# Approximate values from a learned model for possibly hypothetical materials (not simulated directly)

ML-r2SCAN+rVV10 gives Ca4O2F6 (space group Cmmm, no. 65) an effective mass of holes of 7 m_e.
ML-r2SCAN+U gives the barium nickel oxide BaNi2O3 (space group I4_1/amd, no. 141) an effective mass of holes of 2.2 m_e.
ML-r2SCAN+U gives BaSrBiFeO6 (space group P4) an effective mass of holes of 0.8 m_e.
ML-r2SCAN+rVV10 gives Bi2SnTeS3 (space group P-3m1, no. 164) an effective mass of holes of 0.4 m_e.